Ga3Ir on amorphous Al2O3 with 7 O/nm² between them by ML-r²SCAN (remark: a learned potential made the glass; this method failed a lab check) => effective work function 4.71 eV